Values estimated by a neural network for possibly hypothetical materials (not calculations):

Cmcm NbB(010) on I-42d MgSiAs2(001) | ML-r2SCAN+rVV10 with HSE06 band edges (remark: this method failed a lab check) | ΦBn: 0.89 eV
La3Pd7Au2 [P4/mmm, no. 123], gold–lanthanum anti-site defect pair, charge: 0 | ML-r2SCAN | swap energy ΔE_swap for two nearby atoms: 2.24 eV
GaN (110) [F-43m]/InGaSb2 (100) [P-4m2] [zincblende (110)] heterostructure, lattice match 2 | ML-r2SCAN+rVV10 with HSE06 band edges | VBM of GaN relative to InGaSb2: -1.96 eV
MoPtAg [P4/nmm, no. 129] | ML-r2SCAN | formation energy from the elements: -0.14 eV per atom
CsK2Sb3F18 [P-3] | ML-r2SCAN | formation energy from the elements: -2.74 eV per atom
Ca2NbO2(RuO4) [Cmc2_1, no. 36] | ML-HSE06 | ε_inf: 4.44
CaZnCo2F10 [P-1] | ML-r2SCAN+U | predicted electronic band gap: 2.30 eV
RbSrAs [P4/nmm] | an ML model of an optimally tuned hybrid with spin-orbit coupling | predicted electronic band gap: 2.12 eV
RbAsS3 [Immm, no. 71], (001)-oriented surface | ML-r2SCAN | ionization potential: 5.35 eV
Tl2MnBr6 [R-3, no. 148], (0001)-oriented surface | ML-r2SCAN+rVV10 | ionization potential: 6.72 eV
amorphous Ca0.6Si0.4O1.4 on InP | ML-r2SCAN with hybrid band edges (remark: a learned potential made the glass; this method failed a lab check) | conduction-edge offset (Ca0.6Si0.4O1.4 minus InP): 3.09 eV
Li2WO2(BO3) [Cmcm, no. 63], (110)-oriented surface | ML-r2SCAN+U | surface energy γ: 0.73 J m-2
Bi2Ni [P-62m, no. 189], (11-20)-oriented surface | ML-r2SCAN | surface energy γ: 0.40 J m-2
CaNiAg2 [Cmcm, no. 63], (100)-oriented surface | ML-r2SCAN | E_vac − EF: 3.50 eV
Zn4Te3Se [Pmm2, no. 25] | ML-r2SCAN+rVV10, without spin-orbit coupling, averaged at 300 K, over all directions | average hole effective mass: 0.43 mₑ
CaMg2V2O8 [Cmce, no. 64], calcium–vanadium anti-site defect pair, charge: 0 | ML-r2SCAN | swap energy ΔE_swap for two nearby atoms: 5.79 eV